Surrogate-model predictions

## α-quartz SiO2, S on O's site next to interstitial Si
surrogate HSE06 results
charge-conserving binding energy for S_O(0) + Si_i(0) → S_O–Si_i(0): 0.82 eV

## h-BN, F_N-Zn_B complex
ML-estimated HSE06 results
binding energy for E_F pinned at mid-gap: 4.04 eV

## wurtzite AlN, Ge on Al's site next to Sn on Al's site
ML-HSE06 results
energy lowering upon pairing, Ge_Al(+1) + Sn_Al(+1) → Ge_Al–Sn_Al(+2): -0.55 eV

## α-Al2O3, nearest-neighbour pair of substitutional Se on the O site and substitutional Na on the Al site
ML-HSE06 results
binding energy with pair and constituents neutral: 3.4 eV

## Si2N2O (Cmc21), La_Si-V_Si complex
ML-estimated HSE06 results
remark: shallow levels aren't counted
E(0/-1) − E_VBM: 2.36 eV

## HfO2 (Pca21), vacancy of O next to interstitial Fe
surrogate HSE06 results
remark: shallow levels aren't counted
+4/+3 charge-state transition energy above the VBM: 2.32 eV

## bulk 2H-WSe2, complex of one Ta atom in place of a host W atom and the In_W substitutional defect at nearest-neighbour separation
estimated HSE06 results
remark: shallow levels aren't counted
-1/-2 ionization level above the VBM: 0.69 eV

## 4H-SiC, Ge on C's site next to Si on C's site
surrogate HSE06 results
energy lowering upon pairing, Ge_C(0) + Si_C(+1) → Ge_C–Si_C(+1): 0.39 eV

## silicon, Se_Si-Co_i pair
ML-HSE06 results
binding energy (Fermi level at the valence band's top): -0.76 eV

## hafnon, HfSiO4, vacancy-mediated P_O (V_O partner) in the +1 charge state
surrogate HSE06 results
migration barrier: 2.44 eV

## monoclinic ZrO2 (P21/c), Nb on Zr's site next to Ti on Zr's site
surrogate HSE06 results
binding energy (positive if they attract) (Fermi level at mid-gap): 0.09 eV

## Cu2O (Pn-3m), interstitial sodium beside a fluorine atom occupying an oxygen site
ML-predicted HSE06 results
stabilization energy of the pair in F_O(+1) + Na_i(+1) → F_O–Na_i(+2): -0.53 eV